Approximate values: calculated results with some random noise added.

For a system consisting of the hexagonal ZnS(10-10) [4H polytype]/cubic AlAs(110) heterojunction, the approximate r2SCAN+rVV10 with HSE06 band edges E_c(ZnS) - E_c(AlAs) is 1.00 eV.
For a system consisting of migration of the Re_{Rh}–V_{Rh} pair in fcc elemental rhodium, the approximate r2SCAN meta-GGA energy at the top of the highest solute-atom jump is about 3.37 eV.
The approximate HSE06 hybrid DFT 3D migration barrier for Ar interstitial migration in diamond-cubic carbon (q=0) (remark: At the highest saddle the closed shell isn't the lowest electronic state) is 3.0 eV.
Based on approximate r2SCAN+rVV10 with HSE06 band edges, the E_v(HfSeS) - E_v(PtSeTe) for PtSeTe on HfSeS (remark: unreliable, as it has next to no gap; this method failed a lab check: barrier for holes) is estimated at about -0.90 eV.
According to approximate r2SCAN meta-GGA, the energy of segregation per defect for a (10-12) GB in Ru with S substituting for Ru at the site of small Voronoi volume equals -1.79 eV.
The entry for a defect pair of a Si substitutional on In and a Cd substitutional on In in cubic indium monophosphide (F-43m, No. 216) records the approximate r2SCAN meta-GGA lowest total energy found for defects 5.91 Å apart minus that of the nearest pair in the 0 charge state as 0.11 eV.
